crystalline IrC/a-Al$_2$O$_3$
functional: ML-r²SCAN
remark: a learned potential made the glass
W$_{sep}$ (unrelaxed): 1.48 J/m2

orthorhombic SrAl$_2$S$_4$ [Fddd, orthorhombic]
functional: ML-r²SCAN
electronic dielectric permittivity ε$_{el}$ (r2SCAN meta-GGA): 4.21

orthorhombic K$_2$PtS$_2$(011)/Ag$_6$Pt$_5$(001) (C2/c)
functional: ML-r2SCAN+rVV10
remark: this method failed a lab check
ideal work of separation: 1.01 J/m2

YRhIrP2 [P3221]
functional: ML-r²SCAN
bulk modulus B: 176 GPa

triclinic Be$_{12}$GeB$_6$ [P1, triclinic]
functional: ML-r²SCAN
estimated energy gap: 0.00 eV

tetragonal Ba$_2$ZnN$_2$ [I4/mmm, tetragonal], zinc on the nitrogen site (Zn$_{\mathrm{N}}$)
functional: ML-HSE06
remark: further charges may be stable
E(+1/0) - E$_{VBM}$: 1.15 eV

monoclinic PtN$_2$S$_2$ [C2/m, monoclinic], oxygen at the nitrogen position (O$_{\mathrm{N}}$)
functional: ML-DD-RSH-CAM
remark: further charges may be stable
E(0/−1) - E$_{VBM}$: 2.14 eV

Ag(111)/AlN(11−20) (wurtzite type)
functional: ML-r2SCAN+rVV10 with HSE06 band edges
n-type barrier height: 3.01 eV

a-Tb$_{0.9}$Nb$_{0.1}$O$_{1.6}$ gate dielectric on GaN
functional: ML-r2SCAN with hybrid band edges
remark: a learned potential made the glass; this method failed a lab check; 4f levels left out
CBO (insulator − the semiconductor): 1.35 eV

TaRu/AlGaN$_2$(000-1) metal-semiconductor junction
functional: ML-r2SCAN with HSE06 band edges
remark: this method failed a lab check
n-type barrier height: 1.56 eV

Si$_{0.75}$Ge$_{0.25}$/In$_{0.25}$Ga$_{0.75}$As$_{0.625}$P$_{0.375}$, (001) orientation, at the in-plane lattice constant of Si
functional: ML-HSE06 + SOC
remark: this method failed a lab check
CBO (second layer − the first layer): 0.24 eV

TlIrAl2N8 [R-3]
functional: ML-r2SCAN+rVV10
estimated energy gap: 0.98 eV

(111)-oriented orthorhombic Mg$_3$RhAg surface [Cmcm, orthorhombic]
functional: ML-PBEsol
surface energy γ: 1.19 J/m2

tetragonal Tb$_2$Ti$_2$O$_5$S$_2$ [I4/mmm, tetragonal], magnesium at the terbium position (Mg$_{\mathrm{Tb}}$)
functional: ML-r2SCAN with HSE06 band edges
remark: further charges may be stable; 4f levels left out
E(0/−1) - E$_{VBM}$: 0.08 eV

monoclinic Nb$_3$Ga$_3$Cu$_6$GeIr [C2/m, monoclinic]
functional: ML-PBEsol
estimated energy gap: 0.00 eV

hexagonal InGaO$_3$(10-12) covered by cubic KMgF$_3$(100)
functional: ML-r2SCAN+rVV10 with HSE06 band edges
VBO (film − the substrate): -1.77 eV

cubic Ca$_3$BiN [Pm-3m, cubic]
functional: ML-r2SCANh
static relative permittivity: 22.7

tetragonal Cs$_2$YH$_3$ [P-42c, tetragonal]
functional: ML-r²SCAN
electron-phonon resistivity at 300 K: 51 micro-ohm cm

amorphous Si$_{0.76}$Y$_{0.24}$O$_{0.96}$N$_{0.61}$
functional: ML-r2SCAN with HSE06's shift
remark: a learned potential made the glass; this method failed a lab check
estimated Tauc-plot optical bandgap: 4.88 eV

Li4ZrGeO6 [C2]
functional: ML-HSE06
estimated energy gap: 5.84 eV

trigonal Na$_2$PbS$_2$ [P-3, trigonal], silicon at the sulfur position (Si$_{\mathrm{S}}$)
functional: an ML model of the study of a defect (r2SCAN, against HSE06's band edges)
remark: further charges may be stable
defect formation enthalpy at mid-gap E$_F$ under the growth conditions most favourable to the defect: 3.77 eV

orthorhombic FeRuB [Pbam, orthorhombic]
functional: ML-r²SCAN
enthalpy of formation: -0.19 eV per atom

amorphous Nb$_2$O$_5$–B$_2$O$_3$–TeO$_2$ (32.8 mol% Nb$_2$O$_5$, 23.4 mol% B$_2$O$_3$, 43.8 mol% TeO$_2$)
functional: ML-r2SCAN with HSE06's shift
remark: a learned potential made the glass; this method failed a lab check
estimated Tauc-plot optical bandgap: 3.90 eV

rhombohedral CoMo$_2$W$_3$O$_{16}$ [R3c, rhombohedral]
functional: ML-r2SCAN+U+rVV10
enthalpy of formation: -1.96 eV per atom